PdLaAs$_2$ (space group Cmcm) was studied in ML-DFT-r2SCAN, where its resistivity at 300 K equals 42.3 μΩ cm. Within ML-DFT-r2SCAN, TiSiTe (space group P4/nmm) is found to have a resistivity at 300 K of 23.7 μΩ cm. Zr$_3$Ho$_6$Y$_9$S$_{22}$ (space group Pmmm) was studied in ML-DFT-r2SCAN, where its resistivity at 300 K equals 67 μΩ cm. Within ML-DFT-r2SCAN, Be$_{12}$Rh$_3$VLa$_2$ (space group P6/mmm) is found to have a resistivity at 300 K of 28.7 μΩ cm.